Surrogate-model predictions

[surrogate r2SCAN] polar orthorhombic hafnium dioxide, nitrogen hopping between interstitial positions, charge state -3: migration barrier = 1.28 eV
[estimated HSE06] rutile (titania), calcium-carbon pair (Ca_Ti–C_O): pairing energy (energy released on pairing) for (C_O-Ca_Ti)′′ from C_O^{×} + Ca_Ti′′ = 0.03 eV
[ML-estimated r2SCAN] fcc nickel, diffusion of nickel-site bismuth via nickel vacancies: migration barrier = 1.43 eV
[ML-estimated HSE06] wurtzite aluminium nitride, lithium-zinc pair (Li_i–Zn_Al) (remark: shallow levels aren't counted): ε(0/+1) − E_v = 0.29 eV
[ML-HSE06] monoclinic indium gallium zinc oxide (No. 10), iron-sodium pair (Fe_i–Na_Zn), ordered alloy phase: pairing energy (energy released on pairing) for (Na_Zn-Fe_i)^{••} from Na_Zn′ + Fe_i^{•••} = 1.59 eV
[ML-predicted HSE06] bixbyite In2O3 (Ia-3), Zn on In's site next to a vacancy of In: pairing energy (energy released on pairing) for (Zn_In-V_In)′′′′ from Zn_In′ + V_In′′′ = -0.97 eV
[ML-HSE06] beta-gallia (No. 12), silicon-hafnium pair (Si_O–Hf_Ga) (remark: shallow levels aren't counted): ε(−1/+1) − E_v = 3.18 eV
[estimated HSE06] diamond cubic Si (Fd-3m), interstitial H next to interstitial K: pairing energy (energy released on pairing) for Fermi level at the conduction band minimum = 0.97 eV